Surrogate-model predictions

## bulk 2H-WSe2, complex of magnesium at a tungsten site and an O_i interstitial
ML-predicted HSE06 results
binding energy (attraction positive) for Mg_W(0) + O_i(0) → Mg_W–O_i(0): 1.03 eV